Surrogate-model predictions

Si, P–H defect pair (P_Si–H_i) / ML-estimated HSE06 / binding energy (positive if they attract) (Fermi level at mid-gap) 0.5 eV
MgO [Fm-3m], Sn on Mg's site next to Zr on Mg's site / ML-predicted HSE06 / binding energy (positive if they attract) (between neutral defects) 0.76 eV